Rough figures, taken from calculations and perturbed at random

Formula, Symmetry, Case, Theory, Remark, Result
bixbyite Sc2O3, -, V_O-V_O complex, approximate HSE06, -, transition level above valence band (+3/+2) 3.43 eV
monoclinic HfO2, -, complex of Lu in place of one Hf atom and Lu replacing a Hf atom, approximate HSE06, -, binding energy for E_F pinned at mid-gap 0 eV
beta-Si3N4, P63/m, Al_Si-Al_Si pair, approximate HSE06, -, binding energy with pair and constituents neutral 0.08 eV
"crystalline InGaZnO4, with Ga and Zn ordered in rows", -, "complex of W in place of one In atom and an extra, interstitial H atom", approximate HSE06, at or just beyond a band edge in HSE06, E(+2/+1) − E_VBM 3.37 eV
GeO2, P42/mnm, "interstitial K atom carrying total charge +1, rutile", approximate r2SCAN, -, migration barrier (along [0 0 1]) 0.24 eV
silicon, -, 1NN complex of substitutional Ga on the Si site with one In atom in place of a host Si atom, approximate HSE06, -, binding energy of the complex formed via Ga_Si(-1) + In_Si(0) → Ga_Si–In_Si(-1) 0.5 eV
molybdenite (MoS2), P63/mmc, Cl on S's site next to Ta on Mo's site, approximate HSE06, -, stabilization energy of the pair in Cl_S(+1) + Ta_Mo(-1) → Cl_S–Ta_Mo(0) 0.55 eV
wurtzite AlN, -, B on Al's site next to Ge on Al's site, approximate HSE06, -, transition level above valence band (+1/-1) 4.07 eV